Estimates from a network trained on simulations for materials that may not exist.

We ran ML-r2SCAN+rVV10 on Ru(0001)/Ti-terminated Ti2AlC(0001) (211 MAX structure) (remark: this method failed a lab check) and found that its ideal work of separation (W_sep) is 5.87 J/m2.
When 1L SnS contacted by NiTe2 is calculated with ML-r2SCAN+rVV10, the work of adhesion W_adh for rigid separation is 0.40 J/m2.
When Fe2InIrO6 (P-3m1, No. 164) (absolute temperature 300 K) is calculated with ML-r2SCAN meta-GGA, the lattice thermal conductivity κ_l in the absence of isotopic disorder is 12.3 W m-1 K-1.
We ran an ML model of a dielectric-dependent hybrid + spin-orbit coupling on the PbZrO3/LaInO3 interface, pseudomorphic on PrScO3(001) (remark: this method failed a lab check) and found that its valence band offset (first layer relative to the second layer) is 0.70 eV.
We ran ML-r2SCAN meta-GGA on Na8TiSb4 (Fd-3m, No. 227) and found that its B_0 is 21.7 GPa.
When W3SiN6 (Cm, No. 8) is calculated with ML-r2SCAN meta-GGA, the ΔH_f is -0.62 eV/atom.
We ran ML-DFT (PBEsol) on Sc2Nb3Si3 (Amm2, No. 38) and found that its electron-phonon resistivity at 300 K is 72 uOhm cm.
When the YPd3–In2AsP(001) interface is calculated with ML-r2SCAN with HSE06 band edges (remark: this method failed a lab check), the Schottky barrier to the conduction band is -0.10 eV.
We ran ML-r2SCAN+rVV10 on BeGaSiP3 (P222, No. 16) and found that its G-modulus is 67 GPa.
When the (111) face of YZr2Ru3 (P4/mmm, No. 123) is calculated with ML-r2SCAN meta-GGA, the CO adsorption energy (r2SCAN) is -2.79 eV.
We ran ML-r2SCAN+rVV10 with HSE06 band edges on monolayer h-BN on Ti(10-11) (remark: this method failed a lab check) and found that its Schottky barrier to the conduction band is 1.94 eV.
We ran ML-DD-RSH-CAM on interstitial H in ScNbO4 (I41/a) (remark: further charges may be stable) and found that its charge-state transition level (+1/0) referenced to the VBM is 4.57 eV.